Surrogate-model predictions for materials that may not exist

When the Cr(110)/FeSi-structured RhSi(001) interface is calculated with ML-r²SCAN+rVV10 (remark: this method failed a lab check), the ideal work of separation is 3.82 J/m2.
When Ru(0001) on LiYF4(112) (scheelite structure) is calculated with ML-r²SCAN+rVV10 (remark: this method failed a lab check), the ideal work of separation is 0.62 J/m2.
When Al1 B4 Co4 (P4_2/nmc) is calculated with ML-r2SCAN meta-GGA, the modulus of elasticity in shear is 117 GPa.
When amorphous SiO2/HfO2 with a mixed-oxide dipole layer (50% Ge, 50% Zr) is calculated with ML-r2SCAN meta-GGA (remark: a learned potential made the glass; this method failed a lab check; the HfO2 is largely crystalline), the threshold-voltage change (ΔVTH) is -0.083 V.
We ran ML-RPBE on the (150) surface plane of Ca2 Cu1 Ga1 Ge6 Ni2 (Cmcm) and found that its *OH adsorption energy ΔE from RPBE is -0.74 eV.
We ran ML-r²SCAN+rVV10 with HSE06 band edges on tetragonal FePd(001) on a tetragonal Cu2CdGeSe4(001) substrate (remark: this method failed a lab check) and found that its electron barrier height is 0.29 eV.
We ran ML-r2SCAN meta-GGA on the interface between TiZr and amorphous ZrO2 (remark: a learned potential made the glass) and found that its W_sep (unrelaxed) is 4.54 J/m2.
When the MoSi2(110)/1L GaS junction is calculated with ML-r²SCAN+rVV10 with HSE06 band edges (remark: this method failed a lab check), the electron barrier height is 0.54 eV.
We ran ML-r²SCAN+rVV10 on the TiTe2/1L α-In2Se3 (octahedral In down) junction and found that its Wad (unrelaxed) is 0.26 J/m2.
We ran ML-r²SCAN with HSE06's shift on a-Ba–Te–Se (9 at.% Ba, 49 at.% Te and 42 at.% Se) (remark: a learned potential made the glass; this method failed a lab check) and found that its estimated Tauc optical gap is 0.83 eV.
When fcc Pt(111) on orthorhombic RuB2(100) is calculated with ML-r²SCAN+rVV10 (remark: this method failed a lab check), the ideal work of separation is 4.37 J/m2.
When PbTeO3 (lead tellurite) (P2_1/c) is calculated with ML-HSE06 hybrid DFT, the estimated bandgap is 4.00 eV.
We ran ML-r²SCAN+rVV10 on a-Hf-Al-La-O-N (cation ratio Hf:Al:La = 42:40:18, N/(N+O) = 0.49) (remark: a learned potential made the glass) and found that its Young's modulus (Y) is 137 GPa.
We ran ML-r2SCAN meta-GGA on Al and B on each other's sites in Li3Al4Cu4B4Rh6 (Fm-3m) (charge: 0) and found that its antisite pair formation energy (nearby sites) is 1.81 eV.
We ran ML-r2SCAN meta-GGA on Au1 Mg6 Zn5 (P2/m) and found that its plasma energy is 7.53 eV.
When amorphous P12Ge13As12Se63 is calculated with ML-r²SCAN with HSE06's shift (remark: a learned potential made the glass; this method failed a lab check), the estimated Tauc optical gap is 1.65 eV.
When one yttrium and one magnesium atom with their lattice sites swapped in Ca8 Mg7 P1 Sc2 Y14 (P4/nbm) (charge: 0) is calculated with ML-r2SCAN meta-GGA, the antisite pair formation energy (nearby sites) is 0.57 eV.
We ran ML-r²SCAN+rVV10 on amorphous Si68H20N12 at 2.431 g/cm³ (remark: a learned potential made the glass) and found that its ΔE_form is 0.01 eV atom⁻¹.
We ran ML-r2SCAN meta-GGA on one silicon and one palladium atom with their lattice sites swapped in Pd5 Si3 (Pbam) (charge: 0) and found that its antisite pair formation energy (nearby sites) is 1.72 eV.
When a substitutional Te impurity at the Mg site in ordered Mg0.5Hg0.5SiP2 (I-4) is calculated with ML-r²SCAN with HSE06 band edges (remark: further charges may be stable), the acceptor ionization energy (0/1-) is 1.74 eV.
We ran ML-r2SCAN meta-GGA on Zn4Bi6O12S (I-43m) and found that its αV/3 at 300 K is 6.5 ppm/°C.
We ran ML-r2SCAN meta-GGA on MgSO4·4H2O (P1) (remark: without LO-TO splitting) and found that its maximum zone-center phonon frequency (no LO-TO splitting) is 3669 cm-1.
When amorphous Fe72B23Co5 is calculated with ML-r2SCAN meta-GGA (remark: a learned potential made the glass; the modulus is about 15% above a fully relaxed glass's), the Young's modulus (Y) is 184 GPa.
When a-In–Ge–Te (16 at.% In, 60 at.% Ge and 24 at.% Te) is calculated with ML-r²SCAN with HSE06's shift (remark: a learned potential made the glass; this method failed a lab check), the estimated Tauc optical gap is 0.27 eV.
When Ba1 F18 Mn3 Sr2 (R-3m) is calculated with ML-HSE06 hybrid DFT, the high-frequency dielectric constant is 2.47.
We ran an ML model of the study of a defect (r²SCAN, against HSE06's band edges) on the H interstitial in ordered Hf0.875Ti0.125O2 (P1) (remark: further charges may be stable) and found that its defect formation energy at mid-gap under the most favorable growth conditions is 0.35 eV.
We ran ML-r²SCAN with HSE06 band edges on the O vacancy in Lu2O2Se (lutetium oxyselenide) (P6_3/mmc) (remark: further charges may be stable) and found that its acceptor ionization energy (0/1-) is 2.96 eV.
We ran ML-r²SCAN with HSE06 band edges on a substitutional Nd impurity at the Hf site in HfS2 (hafnium disulphide) (Fd-3m) (in the growth regime where the defect forms most readily) (remark: further charges may be stable) and found that its formation energy (EF = Eg/2) is 1.60 eV.
We ran ML-r2SCAN meta-GGA on In2 Pd1 Ti3 (P4/mmm) and found that its plasma energy is 3.25 eV.
We ran ML-r²SCAN+rVV10, averaged at 300 K on Sc2Ge3Se3F24 (P1) and found that its average hole effective mass is 22.2 m0.
We ran ML-HSE06 hybrid DFT on the (110) surface plane of Ir1 Rb1 Te2 (P-1) (from the bulk band edges) and found that its ionization energy is 3.66 eV.
When Si and Ba on each other's sites in Ba8In2Si (Pm-3) (charge: 0) is calculated with ML-r2SCAN meta-GGA, the antisite pair formation energy (nearby sites) is 2.17 eV.